Estimates from a network trained on simulations for possibly hypothetical materials (not first-principles results)

HgxZn1−xTe (x = 0.375)/HgxCd1−xTe (x = 0.125) heterojunction on a (110) GaSb substrate by ML-HSE06+SOC (remark: this method failed a lab check) → hole barrier from the first layer into the second 0.0 eV
orthorhombic BaSr2FeO5 in Immm by ML-r2SCAN+U → shear modulus 57 GPa
cubic Mg4Ge6O6N6Se in P-43m by ML-r²SCAN → predicted band gap 2.9 eV
hexagonal LaPt2Au3 in P6/mmm by ML-r²SCAN → plasma frequency 4.3 eV
ZrSi on β-Ga2O3(001) by ML-r2SCAN with HSE06 band edges (remark: this method failed a lab check) → electron barrier 0.0 eV
monoclinic Bi2Ti3O9 in P21, for T = 300 K by ML-r²SCAN → isotopically pure lattice thermal conductivity 1.8 W/(m K)
AlGaAs2 (001)–CrB2 interface by ML-r²SCAN → interface energy 1.9 J/m²
Si22.1Ti8.1Y3.7O66 glass by an ML model of a learned potential → density 2.8 g/cm³
film of P63/mmc Os (10-10) on Cmcm BaPdS2 (110) by ML-r2SCAN+rVV10 (remark: this method failed a lab check) → work of separation 2.1 J/m²
orthorhombic Sr12Ni8Ir5O30 in Cmcm, Sr–Ir antisite pair, charge: 0 by ML-r²SCAN → energy to exchange two nearby atoms 3.9 eV
cubic Ag3AsO4 (110) surface in P-43n by ML-r²SCAN → ionization potential 5.9 eV
Pt3Sn (111)–1L-GaSe interface by ML-r2SCAN+rVV10 with HSE06 band edges (remark: this method failed a lab check) → electron barrier 1.1 eV
Li5ScS4 in Pmmn, (001) surface by ML-r²SCAN → adsorption energy of OH by r2SCAN 0.9 eV
tetragonal Hf2Pd in I4/mcm by ML-r²SCAN → plasma energy in r2SCAN 2.7 eV
Tl (0001)–1L-HfSe2 interface by ML-r2SCAN+rVV10 → unrelaxed work of separation 0.5 J/m²
tetragonal WNi2Ir in P4/mmm by ML-r²SCAN → plasma frequency 5.2 eV
GeSi8C9 in I-4m2, interstitial Al by an ML model of the study of a defect (r2SCAN+rVV10, against HSE06's band edges) (remark: further charges may be stable) → defect's formation energy in mid-gap, under the growth that favours it 6.3 eV
monoclinic W2Rh7Pd in C2/m by ML-r²SCAN → shear modulus 142 GPa
trigonal Ra2ZnTeO6 (0001) surface in P-3m1 by ML-r²SCAN → ionization potential 4.7 eV
Ba24Zr5ReO36 in P-3, at 300 K by ML-r²SCAN → isotopically pure lattice thermal conductivity 1.4 W/(m K)
orthorhombic RbCuMgS2 (101) surface in Cmme, from the bulk band edges by ML-r²SCAN → ionization potential 4.3 eV
Sr8Mn7O22 in Cmce by ML-r2SCAN+U → hole mass 14 m_e
monoclinic InAl2As3 in Cc by ML-r2SCAN+rVV10 (remark: without LO-TO splitting) → highest zone-center phonon 371 cm-1
cubic V5Sn8 in I-43m, Sn–V antisite pair, charge: 0 by ML-r²SCAN → energy to exchange two nearby atoms 1.9 eV